According to ML-r2SCAN, Ti3NbAu2N2 (titanium niobium gold nitride) in No. 156 has a plasma energy ħω_p of 3.32 eV. At the ML-r2SCAN+U and HSE06 level, PbSiO3 in No. 60 shows a static relative permittivity of 15.6. At the ML-r2SCAN+rVV10 level, intermetallic CeAmZn6 in No. 38 shows a plasma energy ħω_p of 2.59 eV. At the ML-HSE06 level, Bi2TeO2 in No. 72 shows an estimated bandgap of 0.78 eV. According to ML-r2SCAN+rVV10, a dilute Y solute in C in P63/mmc has a solution enthalpy referenced to the pure solute element of 6.16 eV. According to ML-r2SCAN and r2SCAN+rVV10, Sr3Ca2Mg2Si2P7 in No. 2 has a high-frequency dielectric constant ε∞ of 7.91. According to ML-r2SCAN with HSE06 band edges, AlP(001) with a TaNi3 overlayer (remark: this method failed a lab check) has a φBn of 0.75 eV. At the ML-r2SCAN with HSE06's shift level, amorphous Al45Na41Te14 oxide (remark: a learned potential made the glass; this method failed a lab check) shows an estimated E_Tauc of 4.27 eV. At the ML-HSE06 on a learned potential's paths level, Se migration by the interstitial mechanism in Fr4Na4MgHg3Se8 in P-6 (path: the easiest) shows a diffusion barrier of 0.60 eV. At the ML-r2SCAN level, S in Co at 550 K shows a ΔG_seg at grain boundaries of -1.06 eV. According to an ML model of a dielectric-dependent hybrid with spin–orbit coupling, the junction between PbSn0.5Hf0.5O3 and Sr0.5Ba0.5HfO3 on a (001) KTaO3 substrate (remark: this method failed a lab check) has a band offset CBM(Ba0.5Sr0.5HfO3) − CBM(PbHf0.5Sn0.5O3) of 1.85 eV. According to ML-HSE06, RbBi2AgS4 in Cmc21 has an estimated bandgap of 1.48 eV. According to ML-r2SCAN, amorphous La53Sb47 oxide (remark: a learned potential made the glass) has an energy of formation per atom of -2.71 eV per atom. According to ML-r2SCAN+rVV10, Sc2Al5Zn7Mo3S22 in No. 11 has a shear modulus G of 37.4 GPa. At the ML-r2SCAN+rVV10 level, a neutral Al vacancy in ZnAl2S4 in Fd-3m (Al-rich) shows a formation enthalpy of 6.94 eV. According to ML-r2SCAN, Al3Nb on amorphous Al2O3 (remark: a learned potential made the glass; this method failed a lab check) has an effective work function (EWF) of 3.73 eV.